Sr24CeHf5O36 (P-3), (02-21) surface | ML-r2SCAN+U | ionization energy: 3.82 eV
LiKTe (P4/nmm), (001) facet | ML-DFT (r2SCAN) | ionization energy: 3.17 eV
C18H28N2O2 (P-1), (2-21) facet | ML-r2SCAN+rVV10 | ionization energy: 5.06 eV
Ag2S3 (Pmmn), (001) facet | ML-DFT (r2SCAN) | ionization energy: 4.94 eV
LiBWO5 (P21/c), (110) surface | ML-DFT (r2SCAN) | ionization energy: 7.64 eV
SnBiO3F (P21/c), (100) surface | ML-r2SCAN+rVV10 | ionization energy: 7.28 eV
Mn2K2B2TeO10 (P21/c), (10-2) facet | ML-r2SCAN+rVV10 | ionization energy: 4.54 eV
TcK4O5 (I4), (101) facet | ML-DFT (r2SCAN) | ionization energy: 1.87 eV
MgY2S4 (Pnma), (100) facet | ML-r2SCAN+rVV10 | ionization energy: 6.46 eV
Cr3SrO6 (Cmmm), (021) facet | ML-DFT (r2SCAN) | ionization energy: 4.16 eV
NaN3 (I4/mcm), (112) facet | ML-DFT (r2SCAN) | ionization energy: 5.45 eV
Na4MgO3 (P-1), (1-10) surface | ML-r2SCAN+rVV10 | ionization energy: 3.19 eV
Li2Pb3Br8 (C2/m), (20-1) surface | ML-r2SCAN+rVV10 | ionization energy: 6.87 eV
Rb2Cd2(SO4)3 (P213), (100) surface | ML-DFT (r2SCAN) | ionization energy: 6.66 eV
TlTeSe4 (Cc), (13-3) facet | ML-DFT (r2SCAN) | ionization energy: 5.11 eV
Mg23Cs4H50 (I4/mmm), (001) facet | ML-r2SCAN+rVV10 | ionization energy: 3.90 eV
PbTa4O11 (R32), (10-10) surface | ML-DFT (r2SCAN) | ionization energy: 7.13 eV
C14H14O3 (P-1), (-121) facet | ML-DFT (r2SCAN) | ionization energy: 5.47 eV
B3S3Cl3 (P63/m), (0001) facet | ML-r2SCAN+rVV10 | ionization energy: 6.94 eV
ScN (Fm-3m), (331) facet | ML-DFT (r2SCAN) | ionization energy: 3.70 eV
KAs4O6Br (P6/mmm), (21-31) facet | ML-DFT (r2SCAN) | ionization energy: 5.81 eV
PbFCl-type TbOCl, (001) facet | ML-DFT (r2SCAN) (remark: 4f levels left out) | ionization energy: 7.78 eV
WYSrKO6 (F-43m), (111) facet | ML-DFT (r2SCAN) | ionization energy: 3.65 eV
double perovskite Ca2SbCrO6, (11-2) facet | ML-DFT (r2SCAN) | ionization energy: 5.27 eV
PtRb2H4 (P42/mnm), (110) facet | ML-DFT (r2SCAN) | ionization energy: 4.49 eV
Be2ZnTe3 (P63mc), (10-10) facet | ML-r2SCAN+rVV10 | ionization energy: 5.41 eV
Mg19As2N10Te (P63/mmc), (10-12) facet | ML-DFT (r2SCAN) | ionization energy: 3.39 eV
AgZn2AlTe4 (I-42m), (102) surface | ML-DFT (r2SCAN) | ionization energy: 5.42 eV
GaY3O6 (R-3), (21-34) facet | ML-DFT (r2SCAN) | ionization energy: 4.85 eV
PaLiCsSe3 (P63mc), (10-16) facet | ML-r2SCAN+rVV10 | ionization energy: 2.95 eV
Na2P2Se6 (C2/m), (001) surface | ML-r2SCAN+rVV10 | ionization energy: 5.88 eV
SnONH (R3m), (11-20) facet | ML-r2SCAN+rVV10 | ionization energy: 5.97 eV